1. Ni3RhPt2 in P4/mmm, #123, (103) surface plane: ML-RPBE adsorption energy of O by RPBE 0.40 eV
2. In4Se3S3 in Pmc21, #26, (010) surface plane: ML-RPBE adsorption energy of H by RPBE 0.34 eV
3. thorium digermanide in I41/amd, #141, (105) surface plane: ML-RPBE adsorption energy of H by RPBE -0.05 eV
4. CaGd2O4 in Cmcm, (110) surface: an ML model of the study of adsorption in HSE06 (starting from r2SCAN's structures) adsorption energy of F by HSE06 0.20 eV
5. Cd2ZnSe2S in Cm, #8, (31-3) surface plane: ML-RPBE adsorption energy of CO by RPBE -0.19 eV
6. SrV3O8 in P21/m, #11, (10-1) surface plane: ML-RPBE adsorption energy of H by RPBE -0.64 eV
7. La2ZrO5 in Pnma, #62, (001) surface plane: ML-r²SCAN adsorption energy of H by r2SCAN 1.04 eV
8. CaIn3 in Pm-3m, #221, (111) surface plane: ML-RPBE adsorption energy of O by RPBE -0.23 eV
9. Y5As4 in I4/m, #87, (110) surface plane: an ML model of the study of adsorption in HSE06 (starting from r2SCAN's structures) adsorption energy of H by HSE06 -0.77 eV
10. ScCuGa3 in I-4m2, #119, (112) surface plane: ML-RPBE adsorption energy of N by RPBE -0.28 eV
11. LaCo2B2N in I4/mmm, (101) surface: ML-RPBE adsorption energy of CO by RPBE -2.09 eV
12. ZrSc2Ru9C3 in I4/mmm, #139, (112) surface plane: ML-r²SCAN adsorption energy of N by r2SCAN -1.74 eV